{"formula": "NaCaAlF6", "sg": "P-31c", "xc": "ML-DD-r²SCANH with spin-orbit coupling", "estimated band gap [eV]": 11.26}